- Fe7CuNi8 [I4/m]: ML-DFT (r2SCAN) mean interband ε2 from 800 to 2500 nm 23.6
- BaCu5AuBi2 [P4/mmm]: ML-DFT (r2SCAN) mean interband ε2 from 800 to 2500 nm 25.6
- SrIr2Si2 [P4/nmm]: ML-DFT (r2SCAN) mean interband ε2 from 800 to 2500 nm 36.2
- CsMgZn3Ga7Au2 [Cmmm]: ML-DFT (r2SCAN) mean interband ε2 from 800 to 2500 nm 50.9
- NiYSnSe3 [Cmcm]: ML-r2SCAN+rVV10 mean interband ε2 from 800 to 2500 nm 5.9
- Sc4BS3 [Cmmm]: ML-DFT (r2SCAN) mean interband ε2 from 800 to 2500 nm 9.0
- CaCu2Zn9 [I41/amd]: ML-DFT (r2SCAN) mean interband ε2 from 800 to 2500 nm 57.1
- IrRh2Al8 [Immm]: ML-DFT (r2SCAN) mean interband ε2 from 800 to 2500 nm 27.1
- Sr3Zn2In3 [Cmcm]: ML-DFT (r2SCAN) mean interband ε2 from 800 to 2500 nm 28.0
- HfMnZn11 [C2/m]: ML-r2SCAN+rVV10 mean interband ε2 from 800 to 2500 nm 46.2
- SiMnCoRu [P4mm]: ML-DFT (r2SCAN) mean interband ε2 from 800 to 2500 nm 26.3
- Sc3Hf3NbO8 [R-3m]: ML-DFT (r2SCAN) mean interband ε2 from 800 to 2500 nm 20.8
- SrCuCr4 [Cmcm]: ML-DFT (r2SCAN) mean interband ε2 from 800 to 2500 nm 26.9
- LaCu5Ta [R-3m]: ML-DFT (r2SCAN) mean interband ε2 from 800 to 2500 nm 47.8
- Hf3CuSi3 [C2/m]: ML-DFT (r2SCAN) mean interband ε2 from 800 to 2500 nm 32.1
- Ta3Nb3Mn2 [C2/m]: ML-DFT (r2SCAN) mean interband ε2 from 800 to 2500 nm 50.3